Surrogate-model predictions

formula	symmetry	system	theory	remark	result
monoclinic ZrO2	-	substitutional Zn on the Zr site and Cr at an interstitial site on neighbouring sites	ML-HSE06	-	complex binding energy with E_F at the host's own trapped hole's level 0.62 eV
monoclinic HfO2	-	Nb on Hf's site next to Ta on Hf's site	ML-HSE06	-	fixed-charge binding energy (q = +1) 0.06 eV
4H-SiC	-	complex of the Mg-on-Si substitution and an extra F atom between lattice sites at nearest-neighbour separation	surrogate HSE06	-	neutral complex dissociation energy 3.21 eV
Ga2O3	C2/m	Re migration by the vacancy mechanism, β-phase, on Ga's site, paired with a vacancy of Ga, charge +1	surrogate HSE06	-	migration barrier 3.09 eV
α-Al2O3	-	Mo at a site normally held by Al next to Li substituting for Al	ML-estimated HSE06	shallow levels aren't counted	(+2/+1) level measured from the valence band maximum 0.21 eV
bixbyite In2O3	-	nearest-neighbour configuration of F at a site normally held by O and S on the O sublattice	ML-HSE06	shallow levels aren't counted	+7/+5 ionization level above the VBM 0.46 eV
h-BN	-	Zn on B's site next to interstitial F	ML-predicted HSE06	shallow levels aren't counted	transition level above valence band (+1/0) 0.48 eV
silicon	-	nearest-neighbour pair of Se occupying one Si site and the Cl_Si substitutional defect	ML-HSE06	shallow levels aren't counted	thermodynamic charge transition level (+2/+1) from the valence band 0.51 eV
wurtzite AlN	-	Nb replacing an Al atom paired with a V_Al vacancy	ML-predicted HSE06	-	binding energy (positive if they attract) (Nb_Al(+2) + v_Al(0) → Nb_Al–v_Al(+2)) 0.66 eV
sinoite (Si2N2O)	-	La on Si's site next to P on Si's site	surrogate HSE06	shallow levels aren't counted	0/-2 level, VBM-referenced 5.22 eV
β-silicon nitride	-	vanadium hopping between interstitial positions, 1+ charge state	ML-predicted r²SCAN	-	migration barrier 0.6 eV
TiO2	I41/amd	Re migration by the vacancy mechanism, anatase, on Ti's site, paired with a vacancy of Ti, charge -1	surrogate r2SCAN	-	hopping barrier for long-range diffusion 2.79 eV
α-quartz SiO2	-	complex of C at an O site and a Li_i interstitial	ML-estimated HSE06	-	binding energy of the neutral pair 4.11 eV
zinc-blende ZnTe	-	P_Te-Li_i pair	ML-estimated HSE06	-	stabilization energy of the pair in P_Te(-1) + Li_i(+1) → P_Te–Li_i(0) 0.52 eV
zinc-blende Si0.5Ge0.5	-	silicon self-interstitial paired with silicon-site vanadium, ordered arrangement of the alloy atoms	ML-DFT-HSE06	shallow levels aren't counted	transition level above valence band (+2/+1) 0.05 eV